Surrogate-model predictions

CaGeN2(110) with a Zn2V2O7(111) overlayer / ML-r²SCAN+rVV10 / work of separation: 1.3 J/m²
ScGe2(010) with a Ba3SnO(100) overlayer / ML-r²SCAN+rVV10 / work of separation: 1.9 J/m²
PtCoO2(01-12) with a Cu2SnTe3(101) overlayer / ML-r²SCAN+rVV10 / work of separation: 1.1 J/m²
LaMg2(110) with a FeAl3Si2(110) overlayer / ML-r²SCAN+rVV10 / work of separation: 2.4 J/m²
Pnma CoB(110) on Pnma LaScO3(001) / ML-r²SCAN+rVV10 (remark: this method failed a lab check: work of separation) / work of separation: 2.4 J/m²
RbCl(100) with a TeO2(101) overlayer / ML-r²SCAN+rVV10 / work of separation: 0.4 J/m²
F-43m GaAs(110) on I-42m Cu2CdGeSe4(001) / ML-r²SCAN+rVV10 / work of separation: 0.4 J/m²
I-4 Ni3P(110) on P42/mnm TiO2(110) / ML-r²SCAN+rVV10 (remark: this method failed a lab check: work of separation) / work of separation: 0.7 J/m²
tetragonal BaTiO3(110) with a Ca2SnO4(010) overlayer / ML-r²SCAN+rVV10 / work of separation: 1.9 J/m²
Cmcm NiB(111) on Cmcm ScGe(001) / ML-r²SCAN+rVV10 / work of separation: 2.6 J/m²
body-centered cubic W(100) with a Ni2Si(100) overlayer / ML-r²SCAN+rVV10 / work of separation: 5.6 J/m²
MoC(11-20) with an YH2(110) overlayer / ML-r²SCAN+rVV10 / work of separation: 3.4 J/m²